A fitted model's guesses for known or invented materials

LiCuPO4 [P212121] / ML-r2SCAN+U / estimated energy band gap: 2.25 eV
La3MnO6 [Pna2_1] / ML-r2SCAN+U / E_form: -3.37 eV per atom
(0001)-oriented Sn2NiIr3 surface [P-62m] / ML-r2SCAN / E_surf: 1.56 J m-2
fcc Ag, isolated Mg impurity / ML-r2SCAN / enthalpy of dissolution of the solute from its elemental form: -0.55 eV
(001)-oriented LaBi2 surface [P4/nmm] / ML-r2SCAN+rVV10 / work function: 4.65 eV
Mn4Sn5O15 [I4/mmm] / ML-HSE06 / estimated energy band gap: 1.71 eV
Ga5Ge3 [C2/m] / ML-r2SCAN / E_form: 0.08 eV per atom
cubic Fe4N (111) on tetragonal AgInTe2 (110) / ML-r2SCAN+rVV10 with HSE06 band edges (remark: this method failed a lab check) / n-type Schottky barrier height: -0.09 eV
Sn4Hf2OSe2S5 [P1] / ML-G0W0 with spin-orbit coupling / estimated energy band gap: 1.56 eV
glassy SiCOH (atomic ratio Si:C:O:H = 17:29:10:44, ρ = 2.376 g/cm³) / ML-r2SCAN (remark: a learned potential made the glass) / static dielectric constant ε0: 5.86
In0.8125Ga0.1875As/Al0.5625Ga0.4375Sb on In0.5625Al0.4375As(001) / ML-HSE06 + spin-orbit coupling (remark: this method failed a lab check) / valence band offset ΔEv (positive if lower in Al0.5625Ga0.4375Sb): -0.54 eV
BaRuV2O8 [C2/m] / ML-r2SCAN, quasi-harmonic to first order / αV/3 at 300 K (r2SCAN): 5.9 ×10⁻⁶ K⁻¹
amorphous Y40Al33Hf16Si11 oxide / ML-r2SCAN+rVV10 (remark: a learned potential made the glass) / elastic modulus: 122 GPa
(100)-oriented Sb2Te2S surface [Pnma] / ML-r2SCAN+rVV10 / ionization potential: 4.98 eV
Co2ZnAl [Fm-3m] / ML-r2SCAN / E_form: -0.19 eV per atom
Ca3Cd–a-HfO2 interface / ML-r2SCAN (remark: a learned potential made the glass; this method failed a lab check) / effective metal work function: 3.23 eV